At the ML-r2SCAN+rVV10 with HSE06 band edges level, Pm-3m CsCl(110) on F-43m CdS(110) shows a valence band offset (CsCl relative to CdS) of -1.6 eV.
According to ML-DD-RSH-CAM, a V_N center in SrSi₆N₈ (space group Imm2) (remark: further charges may be stable) has an acceptor level (0/1-) above E_v of 4.3 eV.